Estimates from a network trained on simulations for real and hypothetical materials (not simulated directly).

Within ML-r2SCAN with HSE06 band edges, 3C-SiC(100) with a ZrOs2 overlayer (remark: this method failed a lab check) is found to have an electron injection barrier of 0.46 eV.
amorphous Ga–Te–Se (50 at.% Ga, 11 at.% Te and 39 at.% Se) was studied in ML-r2SCAN+rVV10 (remark: a learned potential made the glass), where its ρ equals 5.05 g cm⁻³.
Within ML-r2SCAN+rVV10, MgSiN2(010) covered by CuAu(101) (remark: this method failed a lab check) is found to have a reversible work per unit area to separate the interface into two free surfaces of 1.38 J m-2.
Mn8Cr9Ga3N12 (R32) was studied in ML-r2SCAN, quasi-harmonic to first order, where its direction-averaged linear expansion coefficient αL(300 K) computed with the r2SCAN functional equals 9.3 ppm/°C.
Bi2NiTiO6 (P21/c) was studied in ML-r²SCAN (remark: without LO-TO splitting), where its highest optical phonon frequency at Γ equals 655 cm⁻¹.
Within ML-r2SCAN+rVV10, amorphous As72Si28 oxide (remark: a learned potential made the glass) is found to have an elastic modulus of 47.3 GPa.
cubic RbBr(100) on tetragonal ZrO2(001) was studied in ML-r2SCAN+rVV10 with HSE06 band edges, where its VBO (RbBr relative to ZrO2) equals 1.38 eV.
Within ML-r²SCAN, Zr3PbZn (Pnma) is found to have a formation enthalpy of -0.29 eV per atom.
Within ML-r2SCAN with HSE06 band edges, GaAs(100) with a Ru2P overlayer (remark: this method failed a lab check) is found to have an electron injection barrier of 0.62 eV.
Within ML-HSE, Rh2Ge5Cu2 (C2/m) is found to have a predicted energy band gap of 0.00 eV.
Within ML-r²SCAN, Si(110) with a HfNi2Ga overlayer, with segregated Sb is found to have an interfacial energy of 0.51 J m-2.
Within ML-r²SCAN, the neutral oxygen vacancy in PdGaO2 (R-3m) (O-rich) is found to have a formation energy of 4.11 eV.
LiB6O9F (Pna21) was studied in ML-r²SCAN, where its hole eff. mass equals 10.8 m_e.
Within ML-r²SCAN, PtZn on Ge(111) is found to have an interfacial energy of 0.60 J m-2.
Sc2Tl2C (P-3m1) was studied in ML-r2SCAN+rVV10, where its formation enthalpy equals -0.52 eV per atom.
Within ML-r2SCANh, Ag2CdSiSeS3 (C2/m) is found to have a static relative permittivity of 9.1.